Estimated by a model fitted to DFT

Crystal & Symmetry & Case & Functional & Remark & Result \\
\hline
2H-tungsten diselenide & - & Sr dopant on a W site next to a Ti dopant on a W site (Sr$_\text{W}$–Ti$_\text{W}$) & ML-HSE06 & - & binding energy (positive if they attract) (Sr_W(-1) + Ti_W(-2) → Sr_W–Ti_W(-3)) -0.21 eV \\
hafnon (hafnium silicate) & - & Re dopant on a Hf site next to a missing Hf atom (Re$_\text{Hf}$–V$_\text{Hf}$) & ML-predicted HSE06 & shallow levels aren't counted & transition level above valence band (+3/+1) 0.6 eV \\
monoclinic ZrO2 & P21/c & Al on Zr's site next to Ba on Zr's site & ML-HSE06 & shallow levels aren't counted & transition level above valence band (0/-1) 0.91 eV \\
ordered Hf$_{0.5}$Zr$_{0.5}$O$_2$ & Pc & N dopant on an O site next to a P dopant on a Zr site (N$_\text{O}$–P$_\text{Zr}$), an ordered alloy & ML-estimated HSE06 & shallow levels aren't counted & transition level above valence band (-2/-4) 5.23 eV \\
wurtzite zinc oxide & - & As dopant on an O site next to a F dopant on an O site (As$_\text{O}$–F$_\text{O}$) & ML-HSE06 & - & binding energy (positive if they attract) (between neutral defects) 1.57 eV \\
m-hafnium oxide & - & Mn dopant on a Hf site next to a Re dopant on a Hf site (Mn$_\text{Hf}$–Re$_\text{Hf}$) & ML-estimated HSE06 & - & binding energy (positive if they attract) (Mn_Hf(-1) + Re_Hf(+2) → Mn_Hf–Re_Hf(+1)) 0.84 eV \\
3C-SiC & F-43m & Sc on C's site next to interstitial F & surrogate HSE06 & - & binding energy (positive if they attract) (between neutral defects) 3.02 eV \\
zinc-blende Si$_{0.5}$Ge$_{0.5}$ & - & Mg dopant on a Si site next to a P dopant on a Ge site (Mg$_\text{Si}$–P$_\text{Ge}$), an ordered alloy & ML-estimated HSE06 & shallow levels aren't counted & transition level above valence band (0/-1) 0.08 eV \\
alpha-quartz silica & P3$_2$21 & Br dopant on an O site next to a Li interstitial (Br$_\text{O}$–Li$_\text{i}$) & estimated HSE06 & - & binding energy (positive if they attract) (Br_O(-1) + Li_i(+1) → Br_O–Li_i(0)) 1.85 eV \\
hexagonal boron nitride & - & Al dopant on a B site next to a Cd dopant on a B site (Al$_\text{B}$–Cd$_\text{B}$) & ML-predicted HSE06 & - & binding energy (positive if they attract) (between neutral defects) 0.43 eV \\
gallium oxide & C2/m & migration of the Si$_\text{O}$–V$_\text{O}$ pair, β-phase, neutral & estimated r2SCAN & - & migration barrier 2.9 eV \\
germanium & Fd$\bar{3}$m & migration of the Sb$_\text{Ge}$–V$_\text{Ge}$ pair, diamond-cubic, +1 charge state & ML-predicted r2SCAN & - & migration barrier 1.02 eV \\
IGZO & P2/m & N dopant on an O site next to a Ti dopant on a Ga site (N$_\text{O}$–Ti$_\text{Ga}$), an ordered alloy & ML-HSE06 & - & binding energy (positive if they attract) (Fermi level at the valence band's top) -1.74 eV \\
rutile TiO2 & P42/mnm & C on O's site next to Mo on Ti's site & ML-HSE06 & - & binding energy (positive if they attract) (C_O(-2) + Mo_Ti(0) → C_O–Mo_Ti(-2)) 0.25 eV \\
sapphire (alumina) & - & Ga dopant on an Al site next to a Sn dopant on an Al site (Ga$_\text{Al}$–Sn$_\text{Al}$) & surrogate HSE06 & - & binding energy (positive if they attract) (Ga_Al(0) + Sn_Al(-1) → Ga_Al–Sn_Al(-1)) 0.14 eV \\
boron arsenide & F$\bar{4}$3m & Hf diffusing interstitially, zinc-blende, +2 charge state & estimated r2SCAN & - & migration barrier 2.53 eV \\
zinc-blende GaAs & F-43m & As on Ga's site next to interstitial Cr & estimated HSE06 & - & binding energy (positive if they attract) (Fermi level at the conduction band's bottom) 0.91 eV \\
beta-silicon nitride & - & Br dopant on a N site next to a Sn dopant on a Si site (Br$_\text{N}$–Sn$_\text{Si}$) & ML-HSE06 & shallow levels aren't counted & transition level above valence band (0/-2) 4.63 eV \\
α-tin monoxide & P4/nmm & Mg dopant on a Sn site next to a missing Sn atom (Mg$_\text{Sn}$–V$_\text{Sn}$) & ML-predicted HSE06 & shallow levels aren't counted & transition level above valence band (0/-2) 0.04 eV \\
aluminum arsenide & F$\bar{4}$3m & Ge diffusing interstitially, zinc-blende, -2 charge state & ML-r2SCAN & - & migration barrier 1 eV \\
wurtzite GaN & P63mc & Mo on Ga's site next to Sn on Ga's site & surrogate HSE06 & shallow levels aren't counted & transition level above valence band (+3/+2) 1.05 eV \\
zirconium silicate & I4$_1$/amd & Ge diffusing interstitially, zircon-type, +2 charge state & ML-predicted r2SCAN & - & migration barrier 0.81 eV \\
α-quartz germanium dioxide & P3$_1$21 & Be dopant on a Ge site next to a C dopant on a Ge site (Be$_\text{Ge}$–C$_\text{Ge}$) & surrogate HSE06 & - & binding energy (positive if they attract) (Be_Ge(-1) + C_Ge(0) → Be_Ge–C_Ge(-1)) 0.65 eV \\
cubic Y2O3 & Ia-3 & N on O's site next to interstitial Cu & ML-predicted HSE06 & - & binding energy (positive if they attract) (Fermi level at mid-gap) 0.94 eV \\
cuprite cuprous oxide & - & Re dopant on a Cu site next to a Co interstitial (Re$_\text{Cu}$–Co$_\text{i}$) & ML-HSE06 & - & binding energy (positive if they attract) (Re_Cu(0) + Co_i(0) → Re_Cu–Co_i(0)) 0.76 eV \\
aluminum nitride & P6$_3$mc & Sb diffusing interstitially, wurtzite, +1 charge state & ML-estimated r2SCAN & - & migration barrier 1.47 eV \\
magnesium oxide & Fm$\bar{3}$m & N diffusing interstitially, rock-salt, -3 charge state & estimated r2SCAN & - & migration barrier 2.15 eV \\
cadmium telluride & F$\bar{4}$3m & migration of the Ti$_\text{Cd}$–V$_\text{Cd}$ pair, zinc-blende, -2 charge state & estimated r2SCAN & - & migration barrier 1.31 eV \\
sinoite (disilicon dinitride oxide) & - & Sn dopant on a Si site next to interstitial O (Sn$_\text{Si}$–O$_\text{i}$) & ML-HSE06 & shallow levels aren't counted & transition level below conduction band (-1/-2) 3.78 eV \\
fluorite calcium fluoride & - & Si dopant on a F site next to a H interstitial (Si$_\text{F}$–H$_\text{i}$) & ML-predicted HSE06 & - & binding energy (positive if they attract) (Si_F(-2) + H_i(-1) → Si_F–H_i(-3)) -0.59 eV \\
rhombohedral perovskite lanthanum aluminate & - & Cd dopant on a La site next to a Li dopant on an Al site (Cd$_\text{La}$–Li$_\text{Al}$) & ML-predicted HSE06 & shallow levels aren't counted & transition level above valence band (0/-1) 0.77 eV \\
sphalerite zinc telluride & - & Nb dopant on a Zn site next to a Cl interstitial (Nb$_\text{Zn}$–Cl$_\text{i}$) & ML-predicted HSE06 & - & binding energy (positive if they attract) (Nb_Zn(0) + Cl_i(-1) → Nb_Zn–Cl_i(-1)) 0.36 eV \\